Output of a DFT surrogate for materials that may not exist.

| Crystal | Space group | Case | Functional | Remark | Result |
|---|---|---|---|---|---|
| W7Te12S14 | #143 | - | ML-hybrid DFT (HSE06) | - | predicted band gap 1.09 eV |
| C12H12CdCl2N2O2 | #2 | V_H defect | ML-hybrid DFT (HSE06) | further charges may be stable | transition level above valence band (0/-1) 2.79 eV |
| Tl (0001) deposited on rutile-type MgF2 (110) | - | - | ML-r2SCAN+rVV10 with HSE06 band edges | - | electron barrier 2.09 eV |
| PbSb2O6 (11-20)/rhombohedral Al2O3 (0001) heterointerface | - | - | ML-r2SCAN+rVV10 with HSE06 band edges | - | valence offset (film less substrate) 0.62 eV |